A fitted model's guesses for real and hypothetical materials (not calculations):

* TlMgSm (space group P4/mmm, tetragonal): ML-r2SCAN meta-GGA formation energy -0.41 eV per atom
* ZnCd₃Te₄ (space group I-42m, tetragonal), Co replacing Zn, optimal growth conditions for forming the defect: ML-r²SCAN+rVV10 with HSE06 band edges (remark: further charges may be stable) formation energy with Fermi level in mid gap 0.34 eV
* a-BaSiTeOxNy (Ba:Si:Te = 71:21:8, O:N = 13:87): ML-r²SCAN+rVV10 (remark: a learned potential made the glass) Young's modulus 39.2 GPa
* Cu2MgSiTeSe3 (space group Cm), Zr on Mg's site: ML-DD-RSH-CAM (remark: further charges may be stable) transition level above valence band (+1/0) 1.40 eV
* amorphous SiO₂/HfO₂ stack with an oxide layer whose cations are 75% ytterbium and 25% tantalum: ML-r2SCAN meta-GGA (remark: a learned potential made the glass; this method failed a lab check; the HfO2 is largely crystalline) threshold shift -0.171 V
* Li2TiN2 (space group I-42d), (101) surface: ML-r2SCAN meta-GGA ionization potential 3.56 eV
* Al₂Cu₂Te₃Se (space group C2, monoclinic), Tb replacing Cu: ML-r²SCAN+rVV10 with HSE06 band edges (remark: further charges may be stable; 4f levels left out) transition level above valence band (+1/0) 1.25 eV
* In2AlAsP2 (space group R3m): ML-r²SCAN+rVV10 mean electron effective mass 0.116 electron masses